Machine-learning estimates, not calculations

Compound & Symmetry & Case & Theory & Result \\
\hline
wurtzite AlN & - & C_N-N_i complex & ML-predicted HSE06 & pair binding energy (C_N(0) + N_i(+1) → C_N–N_i(+1)) 2.27 eV \\
zinc-blende SiGe & F-43m & Pt on Si's site next to interstitial Mn, an ordered alloy & ML-estimated HSE06 & fixed-charge binding energy for Pt_Si(-1) + Mn_i(0) → Pt_Si–Mn_i(-1) 1.13 eV \\
tetragonal SrTiO3 & I4/mcm & Te_O substitutional defect and interstitial Mn side by side & estimated HSE06 & binding energy (attraction positive) for Te_O(0) + Mn_i(0) → Te_O–Mn_i(0) 0.1 eV \\
zircon, ZrSiO4 & - & Mn substituting for Si and W on the Zr sublattice side by side & ML-HSE06 & energy released by the reaction Mn_Si(-1) + W_Zr(+1) → Mn_Si–W_Zr(0) 1.18 eV \\
zinc-blende GaAs & - & nearest-neighbor pair of an extra, interstitial nitrogen atom and oxygen on the arsenic site & ML-estimated HSE06 & complex binding energy with E_F at mid-gap 1.71 eV \\
sphalerite (ZnS) & - & substitutional C on the S sublattice paired with a Cl_S substitution & surrogate HSE06 & binding energy (Fermi level at the conduction band's bottom) 1.01 eV \\
periclase (MgO) & - & Al on Mg's site next to Cl on O's site & ML-predicted HSE06 & equilibrium binding energy at mid-gap -0.37 eV \\
monoclinic HfO2 & - & complex of a Lu atom occupying a Hf site and a Se atom occupying an O site & surrogate HSE06 & energy lowering upon pairing, Lu_Hf(-1) + Se_O(+8) → Lu_Hf–Se_O(+7) 1.89 eV \\
bulk hexagonal BN & - & N on B's site next to Sr on B's site & surrogate HSE06 & stabilization energy of the pair in N_B(-1) + Sr_B(-1) → N_B–Sr_B(-2) 1.68 eV \\
orthorhombic Si2N2O & - & Al_Si-F_i pair & estimated HSE06 & equilibrium binding energy at the conduction band's bottom -1.2 eV \\
alpha-Al2O3 & R-3c & substitutional fluorine on the oxygen sublattice paired with sulfur replacing an oxygen atom & estimated HSE06 & binding energy for all-neutral constituents 0.54 eV \\
4H-SiC & - & Cl_C substitutional defect directly beside substitutional O on the C site & ML-estimated HSE06 & binding energy, neutral complex from neutral partners 1.25 eV \\
2H-WSe2 & - & Cl_Se-Si_W pair & estimated HSE06 & binding energy (positive if they attract) (Fermi level at mid-gap) 1.33 eV \\
crystalline InGaZnO4, with Ga and Zn ordered in rows & - & first-neighbour pair formed by Na on the Ga sublattice and an empty O lattice site & estimated HSE06 & reaction energy gain for Na_Ga(-2) + v_O(+2) → Na_Ga–v_O(0) 1.99 eV \\
bulk 2H-WS2 & - & C_S-Na_W complex & estimated HSE06 & binding energy for C_S(-1) + Na_W(-2) → C_S–Na_W(-3) 0.12 eV \\
wurtzite GaN & - & nearest-neighbour pair of the Ga interstitial and C at an interstitial site & ML-predicted HSE06 & association energy for C_i(-1) + Ga_i(+1) → C_i–Ga_i(0) 2.55 eV \\